Neural-network predictions for possibly hypothetical materials:

According to ML-r²SCAN with HSE06 band edges, the CdZnTe2 (110)–Re2P interface (remark: this method failed a lab check) has an electron injection barrier of 0.63 eV. According to ML-r²SCAN+rVV10 with HSE06 band edges, the Re (0001)/CaF2 (111) interface (remark: this method failed a lab check) has an electron injection barrier of 3.42 eV. According to ML-r²SCAN+rVV10, orthorhombic CH3N2OK (Pbca, orthorhombic) has a modulus of rigidity of 12.3 GPa. According to ML-r²SCAN+rVV10, CsLaS2 (R-3m) has a hole effective mass of 1.49 mₑ. According to ML-r2SCAN, the (010) surface of Li2MgGeO4 (Pc) has an ionization potential (IP) of 6.23 eV. At the ML-DD-RSH-CAM with spin-orbit coupling level, SeO (P1) shows an estimated electronic band gap of 2.85 eV. At the ML-r²SCAN with hybrid band edges level, an amorphous Ta0.8Mg0.2O2.2 gate dielectric on single-layer MoTe2 (remark: a learned potential made the glass; this method failed a lab check) shows a ΔE_c (Ta0.8Mg0.2O2.2 relative to MoTe2) of 0.83 eV. According to ML-HSE06, trigonal CaSnTeO6 (P312, trigonal) has an estimated electronic band gap of 4.63 eV. At the ML-r²SCAN+rVV10 level, the AgGaSe2 (101)/BaPdS2 (010) interface, fit 2 (remark: this method failed a lab check) shows a work of separation (WoS) of 0.57 J/m^2. According to ML-HSE06, Al2Po3 (Imm2) has an estimated electronic band gap of 0.93 eV. At the ML-r²SCAN+rVV10 with HSE06 band edges level, the Ni3Se2 (10-11)/GaF3 (0001) interface, fit 2 (remark: this method failed a lab check) shows an electron injection barrier of 1.91 eV. At the ML-r²SCAN+rVV10 with HSE06 band edges level, KZnF3 (110) with a RbBr (100) overlayer shows a ΔE_v (RbBr relative to KZnF3) of 1.86 eV. At the ML-r²SCAN+rVV10 with HSE06 band edges level, the IrTe2–single-layer SnO interface (remark: this method failed a lab check) shows an electron injection barrier of 2.26 eV. According to ML-HSE06, hafnium on the indium site (Hf_{In}) in rhombohedral Y3In3HfSe8 (R-3m, rhombohedral) (remark: further charges may be stable) has an acceptor level (-1/0) above E_v of 0.68 eV. According to ML-r²SCAN+rVV10, Li2CuCl4 (Imma) has a m_e* of 8.1 mₑ. At the ML-r²SCAN+rVV10 level, I4/mmm In(110) on Fm-3m BaO(100) (remark: this method failed a lab check) shows a work of separation (WoS) of 0.69 J/m^2. At the ML-HSE06+D3 level, orthorhombic Al4Ga6As5S20 (P2_12_12, orthorhombic) shows a static dielectric constant κ of 8.8. At the ML-r2SCAN level, Ca3Ga3Si2NbO14 (P321) shows an optical permittivity ε_opt of 3.39. At the ML-r²SCAN+rVV10 level, amorphous Y66In26P8 oxide (remark: a learned potential made the glass) shows a Young modulus of 105 GPa. According to ML-HSE06 + SOC, the CdS0.25Se0.4375Te0.3125/ZnSe1−xTex (x = 0.875) heterojunction, strained to InAs (001) (remark: this method failed a lab check) has a ΔE_c (ZnSe0.125Te0.875 relative to CdS0.25Se0.4375Te0.3125) of 1.07 eV. According to ML-PBEsol, a (201)-oriented surface of tetragonal VCu8NiIr2 (P4/m, tetragonal) has a work function φ of 4.92 eV. At the ML-r2SCAN level, PuRh3C (Pm-3m) shows a bulk modulus B of 209 GPa. At the ML-r²SCAN+rVV10 with HSE06 band edges level, AlN (10-10) with a ZnSe (100) overlayer shows a ΔE_v (ZnSe relative to AlN) of 1.36 eV. At the ML-r2SCAN level, orthorhombic TmAgIn2 (Pnma, orthorhombic) (remark: 4f levels left out) shows an estimated electronic band gap of 0.00 eV. According to ML-r2SCAN, monoclinic ScHf8TiN12 (C2/m, monoclinic) has an E_f of -1.91 eV atom⁻¹. According to ML-r2SCAN, a (100)-oriented surface of orthorhombic K2As3 (Fmmm, orthorhombic) has an ionization potential (IP) of 2.70 eV. According to ML-r²SCAN with HSE06 band edges, cadmium on the ruthenium site (Cd_{Ru}) in monoclinic Cd2Ru3O8 (C2/m, monoclinic) (remark: further charges may be stable) has a donor level (0/+1) above E_v of 0.64 eV. According to ML-r2SCAN, tetragonal Ge2ZrZn (P4mm, tetragonal) has an estimated electronic band gap of 0.00 eV. At the ML-r²SCAN+U level, hexagonal Mn3IrO8 (P6_3mc, hexagonal) shows a bulk modulus B of 162 GPa. According to ML-r2SCAN, a (310)-oriented surface of monoclinic Sc4SiSnO10 (C2/c, monoclinic) (from the bulk band edges) has an ionization potential (IP) of 7.29 eV. According to ML-r2SCAN, a neutral sulfur monovacancy (V_{S}) in rhombohedral Ac3PS3 (R3c, rhombohedral) (S-rich limit) has a ΔE_f of 4.76 eV. According to an ML model of the study of adsorption in HSE06+D4 (starting from r²SCAN's structures), a (011)-oriented surface of triclinic YbBe (P-1, triclinic) has an energy change on hydrogen adsorption using the HSE06 hybrid functional with Grimme's D4 dispersion of -0.94 eV.